Q: What does ML-GW (G0W0@r2SCAN) give for KBaInMoO6 in F-43m?
A: The predicted band gap is 3.96 eV.

Task: estimate the ML-HSE06 result for Sr3MoTe5 in Amm2.
Answer: predicted band gap 0.00 eV

Task: estimate the ML-HSE06 result for NiLi3O6 in P-1.
Answer: predicted band gap 1.76 eV

Q: What does ML-HSE06 give for CaCo2F6 in I4/mmm?
A: The predicted band gap is 5.15 eV.

Task: estimate the ML-DD-r2SCANH with spin-orbit coupling result for LiSnTe2 in P-1.
Answer: predicted band gap 1.14 eV

Task: estimate the ML-HSE06 result for MnBa3Se4 in Cmmm.
Answer: predicted band gap 2.48 eV

Q: What does ML-HSE06 give for HfTiCu2Bi2O8 in Aem2?
A: The predicted band gap is 2.23 eV.

Task: estimate the ML-HSE06 result for Ca4MgTa3N8 in R-3m.
Answer: predicted band gap 0.00 eV

Q: What does ML-HSE06 give for B18H8O6 in P21/c?
A: The predicted band gap is 4.27 eV.

Task: estimate the ML-HSE06 result for Ba2Ag5In4 in Fmmm.
Answer: predicted band gap 0.00 eV

Task: estimate the ML-HSE06 result for Ca2YTaO6 in Pc.
Answer: predicted band gap 5.90 eV

Q: What does ML-DD-RSH-CAM give for LiTbSiO4 in Pnma (remark: 4f levels left out)?
A: The predicted band gap is 8.74 eV.